Estimated by a model fitted to DFT

Pm-3n Nb3Pt(110) on P4/nmm Ba2OTe(001)
functional: surrogate r2SCAN+rVV10
remark: this method failed a lab check: work of separation
ideal work of separation (W_sep): 1.11 J/m2

tetragonal CuAl2(110)/cubic Fe3Al(110)
functional: surrogate r2SCAN+rVV10
ideal work of separation (W_sep): 3.08 J/m2

tetragonal Mo2N(001)/tetragonal SrNb4O6(001)
functional: surrogate r2SCAN+rVV10
ideal work of separation (W_sep): 2.73 J/m2

cubic LiCl(100)/tetragonal SnO(001)
functional: surrogate r2SCAN+rVV10
ideal work of separation (W_sep): 0.21 J/m2

hexagonal Nb5N6(0001)/cubic HoHg(111)
functional: surrogate r2SCAN+rVV10
ideal work of separation (W_sep): 3.34 J/m2

cubic YNiSb(110)/orthorhombic P(010)
functional: surrogate r2SCAN+rVV10
ideal work of separation (W_sep): 1.19 J/m2

hexagonal ThNi2(10-11)/cubic LaMg(100)
functional: surrogate r2SCAN+rVV10
ideal work of separation (W_sep): 2.22 J/m2

cubic TmTl(110)/cubic ErNiSb(110)
functional: surrogate r2SCAN+rVV10
remark: this method failed a lab check: work of separation
ideal work of separation (W_sep): 2.03 J/m2